Predictions of a model fitted to DFT.

We ran ML-r2SCAN+rVV10 on monoclinic K2ScPuS4 (Pc, monoclinic) and found that its effective mass (holes) is 9.0 m_0.

We ran ML-HSE06 + spin-orbit coupling on the junction between In0.3125Al0.6875As0.3125P0.6875 and AlGaAs (Al content 37.5%) (substrate: GaP(110)) (remark: this method failed a lab check) and found that its valence band offset of In0.3125Al0.6875As0.3125P0.6875 with respect to Al0.375Ga0.625As is -0.47 eV.

When monoclinic Ca2CrSbO6 (P2_1/c, monoclinic) is calculated with ML-r2SCAN+U and HSE06, the static dielectric constant is 14.0.

When triclinic C8H24La2O20P4 (P-1, triclinic) is calculated with ML-r2SCAN+rVV10, the effective mass (holes) is 13.9 m_0.

We ran ML-r²SCAN on tetragonal AlBGe3 (I4mm, tetragonal) and found that its intrinsic resistivity at 300 K is 18.5 micro-ohm cm.

We ran an ML model of a dielectric-dependent hybrid + spin-orbit coupling on the junction between NaSbO3 and Sr0.5Ca0.5Zr0.5Hf0.5O3 (substrate: Na0.5Ag0.5TaO3(001)) (remark: this method failed a lab check) and found that its valence band offset of NaSbO3 with respect to Sr0.5Ca0.5Zr0.5Hf0.5O3 is -0.45 eV.

We ran ML-r²SCAN on rhombohedral K2SrOsO6 (R3m, rhombohedral) and found that its ion-clamped dielectric constant (r²SCAN) is 4.39.

When neutral V_O in cubic Pb3Ir3O10 (P23, cubic) (O-rich) is calculated with ML-r²SCAN, the energy of formation is 0.65 eV.

When monoclinic RbKNi4Co2O12 (C2/m, monoclinic) is calculated with ML-r2SCAN+U, the effective mass (holes) is 4.8 m_0.

When TaNi2Ga on top of AlGaN2(000-1) is calculated with ML-r²SCAN, the interfacial energy is 1.50 J m⁻².

When the (100) surface of tetragonal BeTe (beryllium telluride) (P4_2/mnm, tetragonal) (from the bulk band edges) is calculated with ML-HSE06, the ionisation energy is 5.74 eV.

When Sc migration by the vacancy mechanism in ScPdSb (F-43m) (path: the easiest) is calculated with ML-r2SCAN on a learned potential's paths, the migration energy barrier is 2.14 eV.